Estimated by a model fitted to DFT

At the ML-predicted r2SCAN+rVV10 level, Pnma PtSi(100) on P-3m1 Ti2O(10-10) shows a separation work of 4.4 J/m².
At the ML-predicted r2SCAN+rVV10 level, TiTc(100) on top of bcc W(100) shows a separation work of 8.9 J/m².
According to ML-predicted r2SCAN+rVV10, Li2S(110) on top of CuScO2(11-22) has a separation work of 1.2 J/m².
At the ML-predicted r2SCAN+rVV10 level, I4122 CdAs2(100) on R-3c InBO3(10-14) shows a separation work of 0.8 J/m².